Surrogate-model predictions

At the ML-estimated r²SCAN+rVV10 level, the Mo-terminated Mo3Si(110)/Nb(110) interface (remark: this method has passed no lab check, and failed one on pairs that react) shows a work of separation W_sep of 4.7 J/m^2.